Estimates, from a fitted model

ML-estimated band gap [electronvolts]
Si<sub>0.99</sub>Ge<sub>0.01</sub>O<sub>2</sub>: 8.63
LaSBr: 3.67
NaGdSi0.94Sn0.06S4: 3.49
Sr<sub>4</sub>Gd<sub>3</sub>Ga<sub>5</sub>B<sub>6</sub>O<sub>25</sub>: 5.32
SrMnH<sub>9</sub>: 2.68
Yb<sub>3</sub>BWO<sub>9</sub> [P6<sub>3</sub>, no. 173]: 3.62
Sr<sub>0.05</sub>Ba<sub>0.95</sub>Ag<sub>2</sub>GeS<sub>4</sub> [I-42m, no. 121]: 2.00
Cs<sub>2</sub>AgBiCl<sub>4.23</sub>I<sub>1.77</sub>: 2.43
Ag<sub>3</sub>Cd<sub>2</sub>Ga<sub>3</sub>Se<sub>8</sub>: 1.62
Cl<sub>1.2</sub>F<sub>4.8</sub>Rb<sub>2</sub>Si: 7.90
In<sub>3</sub>GaSe<sub>4</sub>: 1.27
K2SnS3: 2.84
ScAsS4: 2.20
Te<sub>0.12</sub>Pt<sub>0.97</sub>S<sub>1.88</sub>: 0.93
Sr<sub>2</sub>HoTaO<sub>6</sub>: 4.62
Sb<sub>0.1</sub>Bi<sub>0.9</sub>SI: 1.60
Sr3GeSb2Te8: 0.41
B<sub>66</sub>W: 1.50
AsCs<sub>3</sub>Se<sub>11</sub>Ta<sub>2</sub>: 1.48
B<sub>0.95</sub>In<sub>0.05</sub>As<sub>0.56</sub>Sb<sub>0.44</sub>: 1.45
K<sub>9</sub>Ba<sub>3</sub>GaB<sub>2</sub>As<sub>8</sub>: 1.37
Sr<sub>2</sub>CdS<sub>3</sub>: 3.12
HgI<sub>0.94</sub>Br<sub>0.06</sub>: 2.25
Rb<sub>2</sub>VAgSe<sub>0.24</sub>S<sub>3.76</sub>: 1.74